crystal, symmetry, theory, magnitude of the hydrostatic piezoelectric coefficient dh [pC/N]
MgSe (magnesium selenide), "P63mc, No. 186", ML-r2SCAN+rVV10 and r2SCAN, 0.5
MgZnS2 (magnesium zinc sulfide), "P3m1, No. 156", ML-r2SCAN+rVV10 and r2SCAN, 0.3
CFMnO3Rb, "Pm, No. 6", ML-r2SCAN+U and HSE06, 0.9
BaLi2Mg3H10 (barium lithium magnesium hydride), "R3, No. 146", ML-DFT (r2SCAN), 1.7
Ag2Se3Si, "Cc, No. 9", ML-DFT (r2SCAN), 3.1
MgTiVO4 (magnesium titanium vanadium oxide), "P4122, No. 91", ML-r2SCAN+U and HSE06, 0.1
OSe3Zn4, "R3m, No. 160", ML-DFT (r2SCAN), 0.9
As2FeLu4Mg2S12, "P4mm, No. 99", ML-r2SCAN and HSE06, 5.7
Bi2MnSiO6, P1, ML-r2SCAN+U and HSE06, 37.1
Cs3RbNa2Bi2, P3m1, ML-r2SCAN+rVV10 and r2SCAN, 0.8
IrPTe, "P213, No. 198", ML-DFT (r2SCAN), 0.0
Cd3Cs6Mg2Se6Te2, "P212121, No. 19", ML-r2SCAN+rVV10 and r2SCAN, 0.1
Ag2ZrF6 (silver zirconium fluoride), "P-62m, No. 189", ML-DFT (r2SCAN), 0.0
BaO6SnTe, "C2, No. 5", ML-r2SCAN and HSE06, 0.2
Zn2TiTe4 (zinc titanium telluride), "I-4, No. 82", ML-r2SCAN+rVV10 and r2SCAN, 0.2
AgNa3O6Si2, "R3m, No. 160", ML-DFT (r2SCAN), 0.6
BaCaZnN2, Cmc21, ML-r2SCAN+rVV10 and r2SCAN, 3.4
CrHfWO6 (chromium hafnium tungsten oxide), "P42nm, No. 102", ML-r2SCAN+U and HSE06, 0.6
InCrSe3 (indium chromium selenide), "Cmc21, No. 36", ML-DFT (r2SCAN), 2.1
MgHgBa2Se4 (magnesium mercury barium selenide), "I-42m, No. 121", ML-r2SCAN+rVV10 and r2SCAN, 0.4
BiCa2OSbSr2, "I4mm, No. 107", ML-r2SCAN+rVV10 and r2SCAN, 3.3
TiTe2 (titanium telluride), "I-42d, No. 122", ML-r2SCAN+rVV10 and r2SCAN, 0.4
SrPrAl3O7 (strontium praseodymium aluminum oxide), "Cmm2, No. 35", ML-DFT (r2SCAN), 0.8
Cu2GeHgS4, "I-42m, No. 121", ML-DFT (r2SCAN), 0.1
GeS, "P212121, No. 19", ML-DFT (r2SCAN), 0.3
IrOsP7Si, "R3, No. 146", ML-DFT (r2SCAN), 0.3
O9Si3SrTi, "P-6c2, No. 188", ML-DFT (r2SCAN), 0.1
SiSb4Se8, F-43m, ML-r2SCAN+rVV10 and r2SCAN, 0.0
Mg2GeTeS2O4, P1, ML-r2SCAN+U and HSE06, 6.8
LiAlSeS, Cc, ML-DFT (r2SCAN), 0.4
Sr2LaTaO6 (strontium lanthanum tantalum oxide), "I422, No. 97", ML-DFT (r2SCAN), 0.1
GaInS3TeZn, "P1, No. 1", ML-DFT (r2SCAN), 1.1